Machine-learning estimates, not calculations

crystal & method & remark & work of separation [J/m²] \\
\hline
film of cubic CdS (110) on TlBr (110) & surrogate r2SCAN+rVV10 & - & 0.63 \\
film of Nb5N6 (0001) on Al (100) & surrogate r2SCAN+rVV10 & - & 2 \\
film of NbB (010) on ZnAl2Te4 (100) & surrogate r2SCAN+rVV10 & this method failed a lab check: work of separation & 1.68 \\
film of NbAs (103) on Gd2O3 (110) & surrogate r2SCAN+rVV10 & this method failed a lab check: work of separation & 1.34 \\
film of Pd3S (001) on HfSiO4 (101) & surrogate r2SCAN+rVV10 & this method failed a lab check: work of separation & 1.32 \\
film of LaGa2 (0001) on LuRh2 (110) & surrogate r2SCAN+rVV10 & - & 3.67 \\
film of CaZn2P2 (10-11) on ZnSiN2 (100) & surrogate r2SCAN+rVV10 & - & 1.21 \\
film of CaAg (111) on TiN (100) & surrogate r2SCAN+rVV10 & - & 1.11 \\
film of YSe (100) on trigonal La2O3 (0001) & surrogate r2SCAN+rVV10 & this method failed a lab check: work of separation & 0.94 \\
film of VIr3 (111) on NbAu2 (10-10) & surrogate r2SCAN+rVV10 & - & 5.31 \\
film of TbMg (110) on Ge4As2Te7 (0001) & surrogate r2SCAN+rVV10 & this method failed a lab check: work of separation & 1.73 \\
film of Nb5Si3 (100) on Ba4As2O (001) & surrogate r2SCAN+rVV10 & this method failed a lab check: work of separation & 1.66 \\